# Values estimated by a neural network for possibly hypothetical materials (not calculations)

According to ML-r2SCAN, La3ZrNbN6 [P4/mmm] has an imaginary part of the interband dielectric function at 1.5 eV of 5.40. At the ML-r2SCAN level, Zr2Sc8FeRh [Pmm2] shows an imaginary part of the interband dielectric function at 1.5 eV of 25.4. At the ML-r2SCAN level, TaTi6Nb6Ge2Mo [P-6m2] shows an imaginary part of the interband dielectric function at 1.5 eV of 34.8. According to ML-r2SCAN, V5Pb3B [P63/mcm] has an imaginary part of the interband dielectric function at 1.5 eV of 25.8.